Ba<sub>4</sub>SnS<sub>5</sub> (010) surface (space group #8), from the bulk band edges; ML-r2SCAN+rVV10; VBM depth below vacuum 3.83 eV
Sc<sub>2</sub>CH<sub>2</sub> (11-20) surface (space group #164); ML-r2SCAN; surface energy σ 1.52 J/m²
amorphous Hf–Si–Zr–La–O (19.3 at.% Hf, 7.4 at.% Si, 4.1 at.% Zr, 3 at.% La and 66.2 at.% O); ML-r2SCAN with HSE06's shift (remark: a learned potential made the glass; this method failed a lab check); predicted Tauc bandgap E<sub>g</sub> 5.58 eV
KYAg<sub>4</sub>Se<sub>3</sub>S (11-20) surface (space group #160); ML-r2SCAN; VBM depth below vacuum 4.84 eV